Compound & Symmetry & System & Theory & Energy of formation [eV] \\
\hline
MoErBa2O6 & #14 & neutral V_O, O-rich & ML-r2SCAN meta-GGA & 5.31 \\
UNa2SiO6 & #84 & neutral V_U, U-rich & ML-r2SCAN+rVV10 & 15.71 \\
Bi2O9S2 & #2 & neutral V_S, S-rich & ML-r2SCAN meta-GGA & 8.39 \\
ordered Al0.25Ga0.75As & #215 & neutral V_Ga, Ga-rich & ML-r2SCAN+rVV10 & 3.96 \\